Surrogate-model predictions for possibly hypothetical materials (not first-principles results)

With ML-r²SCAN+rVV10 with HSE06 band edges, we obtain for the NbAs$_2$(001)/La$_2$Si$_2$O$_7$(011) contact (remark: this method failed a lab check) an n-type Schottky barrier of 2.72 eV.

Calculations on P-3m1 Ta2C(0001) on Pnma YScO3(110) with ML-r²SCAN+rVV10 with HSE06 band edges (remark: this method failed a lab check) yield an n-type Schottky barrier of 2.19 eV.

Calculations on the Sn(110)/Li$_3$P(10$\bar{1}$0) contact, fit 2 with ML-r²SCAN+rVV10 with HSE06 band edges (remark: this method failed a lab check) yield an n-type Schottky barrier of 0.33 eV.

Calculations on the TaSe$_3$(001)/SiGe(110) contact with ML-r²SCAN+rVV10 with HSE06 band edges (remark: this method failed a lab check) yield an n-type Schottky barrier of 0.64 eV.

Calculations on the Ag(100)/SiC$_2$N$_4$(111) contact with ML-r²SCAN+rVV10 with HSE06 band edges (remark: this method failed a lab check) yield an n-type Schottky barrier of 3.12 eV.

With ML-r²SCAN+rVV10 with HSE06 band edges, we obtain for the YbSi$_2$(11$\bar{2}$0)/GaF$_3$(0001) contact (remark: this method failed a lab check) an n-type Schottky barrier of 1.01 eV.

Calculations on the Pb(110)/YOF(0001) contact with ML-r²SCAN+rVV10 with HSE06 band edges (remark: this method failed a lab check) yield an n-type Schottky barrier of 2.68 eV.

Calculations on the Pt$_2$Si(101)/LiAlSi(110) contact with ML-r²SCAN+rVV10 with HSE06 band edges (remark: this method failed a lab check) yield an n-type Schottky barrier of 0.23 eV.

Calculations on the Pt(110)/RuSb$_2$(010) contact with ML-r²SCAN+rVV10 with HSE06 band edges (remark: this method failed a lab check) yield an n-type Schottky barrier of -0.07 eV.

With ML-r²SCAN+rVV10 with HSE06 band edges, we obtain for the Ta$_2$C(0001)/K$_2$Te(111) contact (remark: this method failed a lab check) an n-type Schottky barrier of -0.01 eV.

With ML-r²SCAN+rVV10 with HSE06 band edges, we obtain for the Zr$_3$Al$_3$C$_5$(0001)/LaTaO$_4$(100) contact (remark: this method failed a lab check) an n-type Schottky barrier of 0.31 eV.

Calculations on the Ag(110)/La$_2$GeI$_2$(0001) contact with ML-r²SCAN+rVV10 with HSE06 band edges (remark: this method failed a lab check) yield an n-type Schottky barrier of -0.10 eV.

With ML-r²SCAN+rVV10 with HSE06 band edges, we obtain for the Tl(10$\bar{1}$0)/KH(100) contact (remark: this method failed a lab check) an n-type Schottky barrier of 1.99 eV.

Calculations on the Ta(111)/hexagonal Si$_3$N$_4$(10$\bar{1}$0) contact with ML-r²SCAN+rVV10 with HSE06 band edges (remark: this method failed a lab check) yield an n-type Schottky barrier of 3.08 eV.

With ML-r²SCAN+rVV10 with HSE06 band edges, we obtain for the SmRh(110)/CaMg$_2$Sb$_2$(0001) contact (remark: this method failed a lab check; 4f levels left out) an n-type Schottky barrier of 0.44 eV.

Calculations on the ZrC(100)/InSbS$_3$(001) contact with ML-r²SCAN+rVV10 with HSE06 band edges (remark: this method failed a lab check) yield an n-type Schottky barrier of 0.35 eV.

Calculations on the Nb$_2$Se(100)/Sr$_2$Ta$_2$O$_7$(010) contact with ML-r²SCAN+rVV10 with HSE06 band edges (remark: this method failed a lab check) yield an n-type Schottky barrier of 0.12 eV.

Calculations on the Re(10$\bar{1}$0)/Sr$_3$SiO(100) contact with ML-r²SCAN+rVV10 with HSE06 band edges (remark: this method failed a lab check) yield an n-type Schottky barrier of 0.56 eV.

Calculations on the TaC(100)/Mg$_2$NF(001) contact with ML-r²SCAN+rVV10 with HSE06 band edges (remark: this method failed a lab check) yield an n-type Schottky barrier of 1.16 eV.

With ML-r²SCAN+rVV10 with HSE06 band edges, we obtain for the PdSi(011)/Tb$_2$O$_2$Te(103) contact (remark: this method failed a lab check; 4f levels left out) an n-type Schottky barrier of 0.50 eV.

Calculations on the NiSi(111)/SnS$_2$(0001) contact with ML-r²SCAN+rVV10 with HSE06 band edges (remark: this method failed a lab check) yield an n-type Schottky barrier of 0.53 eV.

Calculations on the HoTe(100)/Rh$_2$S$_3$(100) contact with ML-r²SCAN+rVV10 with HSE06 band edges (remark: this method failed a lab check; 4f levels left out) yield an n-type Schottky barrier of 0.46 eV.

With ML-r²SCAN+rVV10 with HSE06 band edges, we obtain for the Al(100)/Si$_2$CN$_4$(100) contact (remark: this method failed a lab check) an n-type Schottky barrier of 2.84 eV.

Calculations on the VN(100)/AlF$_3$(01$\bar{1}$2) contact with ML-r²SCAN+rVV10 with HSE06 band edges (remark: this method failed a lab check) yield an n-type Schottky barrier of 2.10 eV.

Calculations on the Ti$_4$O$_5$(101)/RbErS$_2$(0001) contact, fit 2 with ML-r²SCAN+rVV10 with HSE06 band edges (remark: this method failed a lab check; 4f levels left out) yield an n-type Schottky barrier of 2.79 eV.

Calculations on the CrB(021)/TiP$_2$S$_6$(100) contact with ML-r²SCAN+rVV10 with HSE06 band edges (remark: this method failed a lab check) yield an n-type Schottky barrier of 0.71 eV.

Calculations on the In(101)/Ba$_5$Nb$_4$O$_{15}$(0001) contact with ML-r²SCAN+rVV10 with HSE06 band edges (remark: this method failed a lab check) yield an n-type Schottky barrier of 0.47 eV.

Calculations on the Y$_3$Ge$_4$(001)/BaSiO$_3$(001) contact with ML-r²SCAN+rVV10 with HSE06 band edges (remark: this method failed a lab check) yield an n-type Schottky barrier of 1.23 eV.

Calculations on the NiGe(101)/CdTe(110) contact with ML-r²SCAN+rVV10 with HSE06 band edges (remark: this method failed a lab check) yield an n-type Schottky barrier of 0.25 eV.

With ML-r²SCAN+rVV10 with HSE06 band edges, we obtain for the NiSi(001)/CaHCl(001) contact (remark: this method failed a lab check) an n-type Schottky barrier of 1.77 eV.

With ML-r²SCAN+rVV10 with HSE06 band edges, we obtain for the PdTe$_2$(0001)/Lu$_2$WO$_6$(001) contact (remark: this method failed a lab check) an n-type Schottky barrier of 1.51 eV.

Calculations on the TaNi$_3$(010)/AlAs(110) contact with ML-r²SCAN+rVV10 with HSE06 band edges (remark: this method failed a lab check) yield an n-type Schottky barrier of 0.91 eV.